Machine-learning estimates, not calculations

Within ML-HSE06, Mn substituting for Ge next to Li at an interstitial site in quartz-type GeO2 (remark: shallow levels aren't counted) is found to have a distance of the +1/0 level below the conduction band of 2.67 eV.

The first-neighbour pair formed by Ta occupying one La site and substitutional Mg on the La site in hexagonal La2O3 (space group P-3m1) was studied in estimated HSE06, where its binding energy (positive if they attract) (between neutral defects) equals 4.03 eV.

Within ML-predicted HSE06, the Ge interstitial with charge -2 in BeO (space group P63mc) (wurtzite) is found to have a rate-limiting migration barrier of 1.65 eV.

Interstitial Li beside substitutional Al on the Zr sublattice in HfZrO4 (space group Pc) (an ordered alloy) was studied in ML-HSE06 (remark: shallow levels aren't counted), where its 0/-1 level, VBM-referenced equals 5.52 eV.

In in place of one O atom next to substitutional W on the In sublattice in bixbyite In2O3 was studied in ML-estimated HSE06, where its charge-neutral pair binding energy equals 3.16 eV.

Within ML-HSE06, the nearest-neighbour configuration of the Si-on-S substitution and a single Ti atom replacing W in bulk 2H-WS2 is found to have a binding energy (positive if they attract) (Fermi level at the conduction band's bottom) of -1.2 eV.

Within ML-r2SCAN, substitutional In on the C sublattice diffusing with a C vacancy in the -2 charge state in SiC (4H) is found to have an activation energy for migration of 4.85 eV.

A nearest-neighbor pair of a missing zirconium atom and aluminum in place of one zirconium atom in baddeleyite (ZrO2) was studied in estimated HSE06, where its stabilization energy of the pair in Al_Zr(0) + v_Zr(0) → Al_Zr–v_Zr(0) equals 1.09 eV.